These calculated values have been blurred a little, so none is exact.

With the approximate r²SCAN functional, the upper limit of the migration energy for three-dimensional diffusion for migration of the Ni$_{\mathrm{Zn}}$–V$_{\mathrm{Zn}}$ pair in wurtzite ZnO (2- charge state, unpaired electrons: 2) works out to about 1.17 eV.
Note on a Σ9(114) grain boundary in Mo, second form, with its roomy atom taken out and its tight atom taken out: per-defect segregation energy with approximate r2SCAN (VASP, on a learned potential's structure, cutoff ev: 450, mesh ang: 32, semicore: True) is -2.8 eV.
Question: For the sulfur dopant replacing germanium at film site 7, next to 4 Ti and 1 Ge atoms, in sample 2 of an amorphous Ti$_{0.50}$Ge$_{0.50}$ contact to germanium, what is the segregation energy E$_{seg}$ from the bulk in approximate r2SCAN (VASP, relaxed, k points: 4)? Answer: -2.95 eV.
Within approximate PBE0, the (-1/-3) transition level below the conduction band for a hafnium atom occupying an aluminum lattice site complexed with an oxygen vacancy (Hf$_{\mathrm{Al}}$–V$_{\mathrm{O}}$) in θ-Al$_2$O$_3$ (C2/m) (remark: at or just beyond a band edge in HSE06) comes to 0.2 eV.
The approximate HSE functional places the (+2/0) transition level above the valence band for an oxygen atom occupying a nitrogen lattice site complexed with a tin atom occupying a gallium lattice site (O$_{\mathrm{N}}$–Sn$_{\mathrm{Ga}}$) in α-GaN at about 2.35 eV.
If you need the n-type barrier height for a tetragonal VNi$_3$ (001) contact to cubic CdS (110) (remark: this method failed a lab check: a barrier's change between two metals on one substrate), approximate r2SCAN+rVV10 with HSE06 band edges gives about -0.15 eV.
The upper limit of the migration energy for three-dimensional diffusion obtained with approximate r²SCAN for interstitial hydrogen diffusion in rhombohedral YOF (1+ charge state) is about 1.87 eV.
